Properties predicted by machine learning for materials that may not exist (not simulated directly):

PtCaS (Pbcn) | ML-r²SCAN | minimum lattice contribution to the thermal conductivity 0.59 W/m·K
LiK₂YV₂O₈ (P3̄m1) | ML-r²SCAN | minimum lattice contribution to the thermal conductivity 1.1 W/m·K
Sr₂Y₄Bi₃O₄Te (P4/mmm) | ML-r²SCAN (remark: probably metallic, and in good metals electrons carry most of the heat) | minimum lattice contribution to the thermal conductivity 0.53 W/m·K
Ca₅Pd₂As (I4/mcm) | ML-r²SCAN (remark: probably metallic, and in good metals electrons carry most of the heat) | minimum lattice contribution to the thermal conductivity 0.55 W/m·K
BaLa₁₀S₁₆ (P1̄) | ML-r²SCAN | minimum lattice contribution to the thermal conductivity 0.57 W/m·K
S₃Ir₂PdZnGa₂ (Amm2) | ML-r²SCAN (remark: probably metallic, and in good metals electrons carry most of the heat) | minimum lattice contribution to the thermal conductivity 0.78 W/m·K
BaTe₃Al₂ (P6/mmm) | ML-r²SCAN | minimum lattice contribution to the thermal conductivity 0.35 W/m·K
Sc6AgAl (I4/mmm) | ML-r²SCAN (remark: probably metallic, and in good metals electrons carry most of the heat) | minimum lattice contribution to the thermal conductivity 0.82 W/m·K